Estimated by a model fitted to DFT

When tetragonal V8N(110) on top of tetragonal Si3Ge(110) [diamond structure (100)] is calculated with ML-r2SCAN+rVV10 (remark: this method failed a lab check: work of separation), the work of separation W_sep is 3.9 J m-2. We ran ML-r2SCAN+rVV10 on tetragonal Mo2B(101) on top of tetragonal Co2B(110) and found that its work of separation W_sep is 5.3 J m-2. We ran ML-r2SCAN+rVV10 on the wurtzite-structured GaN(11−20)–TiAl(101) interface (remark: this method failed its lab check) and found that its work of separation W_sep is 2.7 J m-2. When cubic YPt3(100) on top of tetragonal ZnGa2Te4(100) is calculated with ML-r2SCAN+rVV10 (remark: this method failed a lab check: work of separation), the work of separation W_sep is 2.3 J m-2. We ran ML-r2SCAN+rVV10 on P63/mmc La(0001) on R-3c InF3(0001) (remark: this method failed a lab check: work of separation) and found that its work of separation W_sep is 4.1 J m-2. When cubic HfN(100) on top of MoSi2-type OsAl2(110) is calculated with ML-r2SCAN+rVV10 (remark: this method failed a lab check: work of separation), the work of separation W_sep is 2.8 J m-2. We ran ML-r2SCAN+rVV10 on the wolframite-structured InTaO4(−111)–La(001) interface (remark: this method failed a lab check: a work of adhesion's change between two substrates) and found that its work of separation W_sep is 2.9 J m-2. When hexagonal Ru(10-10) on top of orthorhombic Bi2GeO5(110) is calculated with ML-r2SCAN+rVV10 (remark: this method failed a lab check: work of separation), the work of separation W_sep is 1.9 J m-2. When tetragonal FePd(001) on top of cubic Cu3Au(100) is calculated with ML-r2SCAN+rVV10, the work of separation W_sep is 4.5 J m-2. We ran ML-r2SCAN+rVV10 on cubic V3Si(100) on top of hexagonal Zn(0001) and found that its work of separation W_sep is 2.9 J m-2. We ran ML-r2SCAN+rVV10 on Al(001) on C(0001) (graphite structure) (remark: this method failed its lab check) and found that its work of separation W_sep is 0.3 J m-2. When cubic MgAu(111) on top of rhombohedral TlBiTe2(0001) is calculated with ML-r2SCAN+rVV10 (remark: this method failed a lab check: work of separation), the work of separation W_sep is 0.8 J m-2. We ran ML-r2SCAN+rVV10 on tetragonal NbPd3(001) on top of hexagonal Zr5Al3C(10-10) and found that its work of separation W_sep is 4.4 J m-2. When L12 VIr3(100) on top of monoclinic Sb2AsS2(20-1) is calculated with ML-r2SCAN+rVV10 (remark: this method failed a lab check: work of separation), the work of separation W_sep is 2.9 J m-2. When Cmcm TiSi2(021) on P63/mmc Dy(0001) is calculated with ML-r2SCAN+rVV10, the work of separation W_sep is 3.2 J m-2. We ran ML-r2SCAN+rVV10 on cubic HfC(100) on top of monoclinic LaTaO4(100) (remark: this method failed a lab check: work of separation) and found that its work of separation W_sep is 0.9 J m-2. When cubic PtAl(100) on top of rhombohedral AlF3(01-12) is calculated with ML-r2SCAN+rVV10 (remark: this method failed a lab check: work of separation), the work of separation W_sep is 0.9 J m-2. We ran ML-r2SCAN+rVV10 on face-centered cubic Ag(100) on top of rhombohedral PdCoO2(0001) and found that its work of separation W_sep is 3.2 J m-2. When R-3m CdCl2(0001) on I4/mmm K2HgO2(001) is calculated with ML-r2SCAN+rVV10, the work of separation W_sep is 0.2 J m-2. When the rock salt-structured LiF(110)–Pd(111) interface is calculated with ML-r2SCAN+rVV10 (remark: this method failed a lab check: a work of adhesion's change between two substrates), the work of separation W_sep is 0.7 J m-2. We ran ML-r2SCAN+rVV10 on trigonal ZrTe2(0001) on top of L-Mg2NF(001) (remark: this method failed a lab check: work of separation) and found that its work of separation W_sep is 0.4 J m-2. We ran ML-r2SCAN+rVV10 on L12 ThRh3(110) on top of cubic SrTiO3(110) (remark: this method failed a lab check: work of separation) and found that its work of separation W_sep is 2.1 J m-2. We ran ML-r2SCAN+rVV10 on B2 TbMg(100) on top of hexagonal Sc5Ge3(10-11) and found that its work of separation W_sep is 2.2 J m-2. We ran ML-r2SCAN+rVV10 on Pm-3m LaMg(110) on I4/mmm Mn3Ga(001) and found that its work of separation W_sep is 2.2 J m-2. We ran ML-r2SCAN+rVV10 on Pm-3m ThTe(100) on C2/c Bi2Se3O10(100) (remark: this method failed a lab check: work of separation) and found that its work of separation W_sep is 7.3 J m-2. We ran ML-r2SCAN+rVV10 on orthorhombic IrGe(011) on top of orthorhombic Te2SO7(010) (remark: this method failed a lab check: work of separation) and found that its work of separation W_sep is 0.3 J m-2. When Chevrel-phase Mo3Te4(11-20) on top of tetragonal Sm2O2Te(101) is calculated with ML-r2SCAN+rVV10 (remark: this method failed a lab check: work of separation), the work of separation W_sep is 0.6 J m-2. We ran ML-r2SCAN+rVV10 on F-43m ZnSe(110) on R-3m BaSiF6(11-20) and found that its work of separation W_sep is 0.2 J m-2. When Fm-3m Pt(100) on Im-3m K(110) is calculated with ML-r2SCAN+rVV10, the work of separation W_sep is 1.7 J m-2. When fluorite-type NiSi2(110) on top of rutile RuO2(100) is calculated with ML-r2SCAN+rVV10, the work of separation W_sep is 2.8 J m-2. We ran ML-r2SCAN+rVV10 on cubic SrPd2(111) on top of hexagonal C(0001) and found that its work of separation W_sep is 0.9 J m-2. When P63/mmc Na3As(10-10) on Fd-3m C(110) is calculated with ML-r2SCAN+rVV10, the work of separation W_sep is 0.9 J m-2.